Machine-learning estimates, not calculations

{"compound": "HfO2", "space_group": "Pca21", "system": "Li on Hf's site next to interstitial K", "method": "estimated DFT-HSE06", "binding energy (positive if they attract) (Li_Hf(0) + K_i(+1) → Li_Hf–K_i(+1)) [eV]": 1.09}
{"compound": "MoS2", "space_group": "P63/mmc", "system": "Ni migration by the interstitial mechanism, bulk 2H, charge +2", "method": "ML-DFT-r2SCAN", "migration barrier [eV]": 1.05}